SrAc₂S₄ in I-42d | ML-r²SCAN+rVV10 | predicted bandgap volume deformation potential α_V 1.55 eV
RaTi₂O₅ in Cmce, at a temperature of 300 K | ML-DFT (r2SCAN) | heat-capacity-weighted mean anharmonic linewidth relative to frequency (%) 3.07
Y₄N₃ in R-3m | ML-r²SCAN+rVV10 | L* 54.5
BaSb(NO3)F3 in Pbca | ML-r²SCAN shifted to the HSE06 gap | index of refraction along c at a wavelength of 589 nm 1.73
Cr₂InAs₂PdO₁₂ in Pc | ML-r²SCAN+U | elastic tensor component C44 96.9 GPa
Sr3Mg7Sn4 in C2/m, neutral Sr vacancy | ML-r²SCAN+rVV10 | vacancy-induced change in total magnetic moment 0.005 μ_B
Ag₅Si in Cmcm | ML-DFT (r2SCAN) | ε_2^inter(1 eV) 39.9
W2Ta in I4/mmm | ML-DFT (r2SCAN) | elastic modulus (E) 329 GPa
NaBaGaS₃ in Pnma | ML-hybrid DFT (HSE06) | predicted lowest direct bandgap including spin-orbit interaction 3.51 eV
Ba₂FeSbS₅ in Pnma, V_S | ML-hybrid DFT (HSE06) (remark: further charges may be stable) | E_CBM - E(+/0) 1.19 eV
Sr4Ca2Dy10S21 in I4/mcm | ML-r²SCAN + SOC (remark: 4f levels left out) | r2SCAN-calculated gap including spin-orbit effects 1.63 eV
Al₅HfAu₆ in Immm | ML-DFT (r2SCAN) | mean imaginary dielectric constant ε₂ due to interband transitions at wavelengths of 800 to 2500 nm 59.0
Sr3PtP3 in C2/m | ML-r²SCAN+rVV10 | total DOS at the Fermi energy 0.264 per eV per atom
YCo₃Au₂ in Cmmm | ML-DFT (r2SCAN) | best-axis ρλ 13.6 ×10⁻¹⁶ Ω m²
C22H26O6Te in Amm2 | ML-r²SCAN+rVV10 shifted to the HSE06 gap | optical anisotropy Δn (589 nm) 0.199
RaLa₂Si₂O₇F₂ in P-1 | ML-DFT (r2SCAN) | reflectivity below the band gap 0.080
Nb4Zn8Pd3Rh in P4/mmm | ML-DFT (r2SCAN) | elastic tensor component C11 222 GPa
ScVCl₆ in P-31c | ML-DFT (r2SCAN) | r2SCAN gap without SOC 1.21 eV
Ba₄LaYAl₂O₁₀ in Fmmm | ML-r²SCAN+rVV10 shifted to the HSE06 gap | long-wavelength refractive index 1.90
Sr₅In₆Si₃Ni₄Pd in P4/mmm | ML-DFT (r2SCAN) | ω_p,min 2.29 eV
YNb₃Al₄B₄Mo₂ in Amm2 | ML-DFT (r2SCAN) | R at λ = 450 nm 50.0 %
Rh₈Zn₃Si₅ in R3 | ML-DFT (r2SCAN) | RMS Fermi velocity 3.62 ×10⁵ m/s
Dy₃GaZn₂ in P4/mmm | ML-DFT (r2SCAN) | width of the hyperbolic region 0.000 eV
Ga(TaO₃)₃ (10-10) in P6₃, from the bulk band edges | ML-DFT (r2SCAN) | EA 4.49 eV